| compound | symmetry | functional | result |
|---|---|---|---|
| Ta11La5 | Pm | ML-r²SCAN | plasma frequency 2.54 eV |
| C2 Ge3 Sc2 Ta1 V3 | #12 | ML-r²SCAN | plasma frequency 2.43 eV |
| Mg1 Pr1 Pt1 | #189 | ML-r²SCAN | plasma frequency 3.33 eV |
| ScPu2Pd4Si4 | Immm | ML-r²SCAN | plasma frequency 1.71 eV |
| Ir2 La1 Sc2 | #139 | ML-r²SCAN | plasma frequency 3.57 eV |
| Zr2PdAl3 | P63/mmc | ML-r²SCAN | plasma frequency 3.13 eV |
| Al3 Au1 Ge2 Pd4 | #160 | ML-r²SCAN | plasma frequency 5.90 eV |
| Ag4 Sr1 Zn2 | #166 | ML-r²SCAN | plasma frequency 5.89 eV |
| In4 N5 Pd3 Sr8 | #71 | ML-r²SCAN | plasma frequency 2.40 eV |
| Ga5 Ho3 | #5 | ML-r²SCAN | plasma frequency 2.82 eV |
| C1 Fe2 Ge1 La1 | #63 | ML-r²SCAN | plasma frequency 1.63 eV |
| SnZrPd4 | P6/mmm | ML-r²SCAN | plasma frequency 4.70 eV |
| Al1 Ga2 | #140 | ML-r²SCAN | plasma frequency 9.76 eV |
| As4 La2 Nb1 Rh3 | #115 | ML-r²SCAN | plasma frequency 2.78 eV |
| Ag1 Au1 Cu1 Pd1 | #99 | ML-r²SCAN | plasma frequency 6.89 eV |
| Ni1 P2 V3 | #9 | ML-r²SCAN | plasma energy in r2SCAN 1.54 eV |